ML-r²SCAN gives Zn15Tc7OsN13 (R3m) a phonon-limited resistivity at 300 K of 83 μΩ cm.

ML-r²SCAN gives Sc$_{3}$As$_{2}$S (Immm) a phonon-limited resistivity at 300 K of 16.7 μΩ cm.

ML-r²SCAN predicts that Nb$_{3}$CoBe$_{3}$B$_{2}$ (P-62m) has a phonon-limited resistivity at 300 K of 48 μΩ cm.

ML-r²SCAN predicts that Mg2IrZn (Fm-3m) has a phonon-limited resistivity at 300 K of 9.0 μΩ cm.

ML-r²SCAN predicts that Sc$_{8}$Ta$_{2}$Ir$_{5}$Ru$_{5}$ (P6$_{3}$mc) has a phonon-limited resistivity at 300 K of 27.5 μΩ cm.

ML-r²SCAN gives La3ZnSi3 (Imm2) a phonon-limited resistivity at 300 K of 91 μΩ cm.

ML-r²SCAN gives YIrAs$_{3}$ (I4mm) a phonon-limited resistivity at 300 K of 45.4 μΩ cm.

ML-GGA-PBEsol gives Zr5Ta5Pt6C2 (P-62m) a phonon-limited resistivity at 300 K of 120 μΩ cm.